Surrogate-model predictions for possibly hypothetical materials

ML-HSE06 hybrid DFT gives Rb3Ga2Ag3O6 [P21] a predicted VBM–CBM gap of 2.8 eV.
ML-r2SCAN+rVV10 with HSE06 band edges predicts that 4H-type SiC (11−20) with an Ir (001) overlayer has an E_c − E_F at the interface of 1.8 eV.
ML-r2SCAN+rVV10 predicts that Ca2ZnN2 (110) with a NbIr3 (100) overlayer (remark: this method failed a lab check) has an interfacial work of separation of 2.6 J/m².
ML-HSE06 + SOC predicts that MgS/InxAl1−xP (x = 0.5625), pseudomorphic on AlSb(001) (remark: this method failed a lab check) has a CBO (In0.5625Al0.4375P relative to MgS) of -0.5 eV.